La0.5Bi0.5Al0.25Sc0.75O3/Sr0.5Pb0.5ZrO3 on SrTiO3(001)
functional: an ML model of a dielectric-dependent hybrid+SOC
remark: this method failed a lab check
conduction-band edge of Sr0.5Pb0.5ZrO3 above that of La0.5Bi0.5Al0.25Sc0.75O3: 0.45 eV

LaScO3/KTaxSb1−xO3 (x = 0.5) on a (001) PbTiO3 substrate
functional: an ML model of a dielectric-dependent hybrid+SOC
remark: this method failed a lab check
conduction-band edge of KTa0.5Sb0.5O3 above that of LaScO3: -1.50 eV

La0.5Bi0.5Al0.75Sc0.25O3/SrSnxTi1−xO3 (x = 0.25) on a (001) PbTiO3 substrate
functional: an ML model of a dielectric-dependent hybrid+SOC
remark: this method failed a lab check
conduction-band edge of SrSn0.25Ti0.75O3 above that of La0.5Bi0.5Al0.75Sc0.25O3: -0.80 eV

Ba0.5Pb0.5Hf0.75Sn0.25O3/CaZrO3 on a (001) CaSnO3 substrate
functional: an ML model of a dielectric-dependent hybrid+SOC
remark: this method failed a lab check
conduction-band edge of CaZrO3 above that of Ba0.5Pb0.5Hf0.75Sn0.25O3: 1.37 eV